All values below are estimates from a machine-learned model of what the named method would give, not calculations or measurements. Some random noise has been added.

The ML-predicted HSE06 result for the pair binding strength (energy by which the neutral pair lies below its separate neutral constituents) of one As atom in place of a host Mo atom adjacent to Mn on the Te sublattice in ML MoTe2 is 1.6 eV.
In the case of Ag on Si's site next to interstitial Pt in 4H-SiC (P63mc), the pair binding energy for neutral pair from neutral constituents (energy cost of separating the pair) from ML-predicted HSE06 is about 3.9 eV.
The pair binding energy (energy released on pairing) for neutral pair from neutral constituents for Y at a substitutional site neighboring the F interstitial in cubic diamond (C), according to ML-predicted HSE06, is 2.9 eV.
The ML-predicted HSE06 prediction for the binding energy (energy cost of separating the pair) for neutral pair from neutral constituents of substitutional Cr on the Ce site neighboring the O vacancy in ceria (CeO2) is 1.1 eV.
In this work, the binding energy Eb (neutral defects, isolated defects minus complex) for the complex formed by a substitutional Se impurity at the O site and a substitutional Cu impurity at the Al site in corundum (aluminum oxide) at the ML-predicted HSE06 level is 1.5 eV.
System: a pair of adjacent defects in ML MoS2 comprising the Mn adatom and a single Au atom replacing Mo; functional: ML-predicted HSE06; binding energy (separated minus paired, all defects neutral): 4.5 eV.
For Pd incorporated on the Ga sublattice complexed with Mn incorporated on the Ga sublattice in zinc-blende gallium antimonide, the ML-predicted HSE06 association energy (energy released on pairing) for neutral pair from neutral constituents is 0.41 eV.
Within ML-predicted HSE06, the neutral complex binding energy for substitutional Sr on the Te site with Au occupying one Te site as its nearest neighbour in ML MoTe2 comes to 0.58 eV.
Density functional theory with ML-predicted HSE06 puts the binding energy (positive if they attract) (between neutral defects) for the complex formed by an aluminum self-interstitial and a bismuth-on-oxygen substitution in θ-Al2O3 (#12) at 3.2 eV.
ML-predicted HSE06 predicts the complex binding energy (neutral pair from neutral constituents, positive = bound) for zirconium at the aluminum position complexed with the vanadium interstitial in alpha-Al2O3 (R-3c) to be 0.9 eV.
ML-predicted HSE06 binding energy (positive if they attract) (between neutral defects) for a Co–P defect pair (Co$_{Al}$–P$_{N}$) in AlN: 2.4 eV.
